Approximate values from a learned model for real and hypothetical materials (not simulated directly)

- Co1 Pt2 Se6 (C2/m, #12): ML-r2SCAN+rVV10 bulk modulus B0 48.5 GPa
- LiUTaO6 (P21/c): ML-DFT-r2SCAN bulk modulus B0 87 GPa